Throughout this document, values are a machine-learned model's estimates of what the named functional would produce, not calculations or measurements. Some random noise has been added.

ML-estimated HSE06 hybrid DFT puts the total association energy (energy released when the vacancy and all dopants come together, all species neutral) for the dopant-decorated vacancy NAlV in diamond cubic Si (Fd-3m) at 3.8 eV.
For the trapping energy (energy released when the neutral cluster binds one more neutral interstitial) for the dopant-decorated vacancy N3V in α-Ge with the Ag_i defect attached, the ML-estimated HSE06 hybrid DFT value is 3.2 eV.
Using ML-estimated HSE06 hybrid DFT, we find that the pair binding energy (neutral pair from neutral constituents, > 0 is attractive) for the complex formed by a S atom occupying a Ge lattice site and Fe at an interstitial site in zinc-blende SiGe (an ordered alloy) is about 1.54 eV.
If you need the binding energy (positive if they attract) (between neutral defects) for S on Si's site next to interstitial O in diamond cubic Si (Fd-3m), ML-estimated HSE06 hybrid DFT gives about 1.08 eV.
We report the ML-estimated HSE06 hybrid DFT pair binding energy (energy released on pairing) for neutral pair from neutral constituents for a nickel interstitial defect next to a copper interstitial defect in diamond-cubic Ge (Fd$\bar{3}$m) as about 0.5 eV.
Turning to the tellurium-zirconium pair (Te_Si–Zr_Si) in Si-I, the ML-estimated HSE06 hybrid DFT binding energy (positive if they attract) (between neutral defects) amounts to 1.83 eV.
In the case of the cadmium–oxygen complex (Cd_Ge–O_i) in α-Ge, the complex binding energy (neutral defects, positive means attraction) from ML-estimated HSE06 hybrid DFT is about 0.2 eV.
The ML-estimated HSE06 hybrid DFT number for the interstitial-to-cluster binding energy of H at an interstitial site added to the vacancy-dopant cluster Be3V in diamond-cubic Ge (remark: all defects neutral) is 2.1 eV.
For reference, the ML-estimated HSE06 hybrid DFT interstitial detachment energy (cost of moving the added interstitial far from the cluster, all species neutral) for B at an interstitial site bound to a vacancy decorated with three Be on adjacent substitutional sites in silicon is 3.2 eV.
Using ML-estimated HSE06 hybrid DFT, we find that the binding energy E$_{b}$ (neutral pair from neutral constituents, energy released on pairing) for a Ru–Al defect pair (Ru$_\text{Si}$–Al$_\text{Ge}$) in zincblende SiGe (ordered mixed crystal) is 0.20 eV.
